| formula | space group | system | method | result |
|---|---|---|---|---|
| cubic BaMnFe2Ge4 | I-43m | (110) surface plane | an ML model of the study of adsorption in HSE06 (starting from r²SCAN's structures) | adsorption energy of CO by HSE06 -1.49 eV |
| rhombohedral CaCe2NiPdO8 | R3 | (0001) surface plane | an ML model of the study of adsorption in HSE06 (starting from r²SCAN's structures) | adsorption energy of H by HSE06 -1.72 eV |
| tetragonal ZrZnAl2 | P4/mmm | (111) surface plane | ML-RPBE | adsorption energy of Cl by RPBE -1.55 eV |
| cubic Pt2MnSi | Fm-3m | (110) surface plane | ML-r2SCAN | adsorption energy of N2 by r2SCAN -0.09 eV |
| rhombohedral Zr2CBi2 | R-3m | (10-11) surface plane | an ML model of the study of adsorption in HSE06+D4 (starting from r²SCAN's structures) | adsorption energy of CO by HSE06+D4 -1.28 eV |
| NaZnSb | Pnma | (100) surface | ML-RPBE | adsorption energy of H by RPBE 0.89 eV |
| Li4SnS4 | Pnma | (011) surface | ML-RPBE | adsorption energy of OOH by RPBE 4.18 eV |
| BeSi2C3 | P63/mmc | (10-11) surface | an ML model of the study of adsorption in HSE06+D4 (starting from r²SCAN's structures) | adsorption energy of O by HSE06+D4 -0.89 eV |